| Formula | Space group | Theory | Cell volume per atom [Å^3/atom] |
|---|---|---|---|
| RbNa2OsO4 | I-4m2 | ML-r2SCAN meta-GGA | 14.9 |
| tetragonal IrPd2Pt9 | P4/mmm | ML-r2SCAN meta-GGA | 15.1 |
| monoclinic Hf4Pd2In5 | P2/m | ML-r2SCAN meta-GGA | 20.7 |
| trigonal Li3Ag14HI18 | P31m | ML-r²SCAN+D4 | 34.2 |
| orthorhombic BaFe3(AsO4)3 | Imma | ML-r²SCAN+U | 12.9 |
| Ir6YS8 | P4/m | ML-r2SCAN meta-GGA | 17.4 |
| tetragonal RbBaAg2S4 | I4mm | ML-r²SCAN+rVV10 | 25.1 |
| tetragonal Ra3GeO | I4/mcm | ML-r²SCAN+rVV10 | 33.4 |
| Ba3SnO | I4/mcm | ML-r²SCAN+rVV10 | 32.2 |
| tetragonal ScPt5Al4 | P4/mmm | ML-r2SCAN meta-GGA | 15.0 |
| orthorhombic Y4AsS3 | Cmmm | ML-r2SCAN meta-GGA | 22.0 |
| trigonal SrP2 | P-31m | ML-r²SCAN+rVV10 | 24.6 |